Estimates for ideal, clean interfaces

According to surrogate r²SCAN+rVV10, an IrGe (001)/Nb₃B₄ (001) junction has a work of interfacial separation of 3.9 J/m^2. According to surrogate r²SCAN+rVV10, a BeTe (110)/WS₂ (0001) junction has a work of interfacial separation of 0.2 J/m^2. According to surrogate r²SCAN+rVV10, a Ti₃SiC₂ (0001)/IrO₂ (100) junction has a work of interfacial separation of 5.8 J/m^2. According to surrogate r²SCAN+rVV10, a NbGe₂ (101̄0)/NiSi₂ (111) junction has a work of interfacial separation of 2.4 J/m^2. According to surrogate r²SCAN+rVV10, a Sn (101)/NiSb (0001) junction has a work of interfacial separation of 2.7 J/m^2. At the surrogate r²SCAN+rVV10 level, Fm-3m ZrB12(111) on Fm-3m TaC(100) shows a work of interfacial separation of 3 J/m^2. At the surrogate r²SCAN+rVV10 level, a Ti₂InN (0001)/AlGaAs₂ (100) [zincblende (110)] junction (remark: this method failed a lab check: work of separation) shows a work of interfacial separation of 3 J/m^2. According to surrogate r²SCAN+rVV10, an In (101)/Nb₅Te₄ (110) junction has a work of interfacial separation of 0.8 J/m^2. According to surrogate r²SCAN+rVV10, a cubic GeTe (111)/SrCuAs (101̄2) junction has a work of interfacial separation of 0.9 J/m^2. According to surrogate r²SCAN+rVV10, a La₄Ti₃O₁₂ (101̄4)/BaO (100) junction has a work of interfacial separation of 0.8 J/m^2. At the surrogate r²SCAN+rVV10 level, a PdAs₂ (100)/Al (100) junction shows a work of interfacial separation of 1.7 J/m^2. According to surrogate r²SCAN+rVV10, P21/c XeF3(11-1) on P3121 BeF2(10-11) has a work of interfacial separation of 0.6 J/m^2. According to surrogate r²SCAN+rVV10, Cr(110) on RuO2(100) (rutile structure) (remark: this method has passed no lab check, and failed one on pairs that react) has a work of separation (WoS) of 4.4 J/m^2. According to surrogate r²SCAN+rVV10, Fm-3m Ni(100) on Pnnm RuAs2(101) (remark: this method failed a lab check: work of separation) has a work of interfacial separation of 3.3 J/m^2. According to surrogate r²SCAN+rVV10, an YB₁₂ (111)/ThO₂ (111) junction (remark: this method failed a lab check: work of separation) has a work of interfacial separation of 1.6 J/m^2. According to surrogate r²SCAN+rVV10, C2/m CoGe(110) on Fm-3m MgSe(100) (remark: this method failed a lab check: work of separation) has a work of interfacial separation of 1 J/m^2. At the surrogate r²SCAN+rVV10 level, a Hf₅Te₄ (100)/InGaN₂ (100) [wurtzite (11-20)] junction (remark: this method failed a lab check: work of separation) shows a work of interfacial separation of 0.7 J/m^2. According to surrogate r²SCAN+rVV10, a TiB₂ (0001)/CaAgP (101̄0) junction (remark: this method failed a lab check: work of separation) has a work of interfacial separation of 3.6 J/m^2. According to surrogate r²SCAN+rVV10, a LaCu₂ (0001)/Ti₃Al (101̄0) junction has a work of interfacial separation of 3.4 J/m^2. At the surrogate r²SCAN+rVV10 level, a ZrMo₂O₈ (001)/LaFeO₃ (100) junction shows a work of interfacial separation of 1.3 J/m^2. According to surrogate r²SCAN+rVV10, I4/mcm Zr2Si(001) on Fm-3m TaC(100) has a work of interfacial separation of 3.2 J/m^2. According to surrogate r²SCAN+rVV10, a Sc₂C (0001)/CrN (100) junction (remark: this method failed a lab check: work of separation) has a work of interfacial separation of 2.9 J/m^2. According to surrogate r²SCAN+rVV10, a CoGe₂ (110)/cubic CuI (110) junction (remark: this method failed a lab check: work of separation) has a work of interfacial separation of 1.2 J/m^2. According to surrogate r²SCAN+rVV10, a ZrTe₃ (001)/MoB₂ (101̄4) junction has a work of interfacial separation of 1.1 J/m^2.